Surrogate-model predictions

compound  method  remark  interface separation energy [J m⁻²]
cubic Ir(111)/tetragonal Ba2ZrO4(110) stack  ML-predicted r²SCAN+rVV10  this method failed a lab check: work of separation  1.55
cubic TbAs(100)/cubic Ni3Ge(100) stack  ML-predicted r²SCAN+rVV10  -  2.93
orthorhombic BaBr2(001)/trigonal BaMg2Bi2(0001) stack  ML-predicted r²SCAN+rVV10  -  0.69
cubic Ca3SnO(100)/tetragonal ZnSb2O6(100) stack  ML-predicted r²SCAN+rVV10  -  2.05
tetragonal Mo2N(001)/cubic LaS(100) stack  ML-predicted r²SCAN+rVV10  -  1.71
hexagonal Nb5N6(10-10)/monoclinic NbSe3(001) stack  ML-predicted r²SCAN+rVV10  -  1.8
P-3m1 Co2AlSi2(0001) on Pmc21 ScAlN2(010) [wurtzite (10-10)]  ML-predicted r²SCAN+rVV10  this method failed a lab check: work of separation  2.25
trigonal Ti6O(0001)/cubic Na(111) stack  ML-predicted r²SCAN+rVV10  -  1.35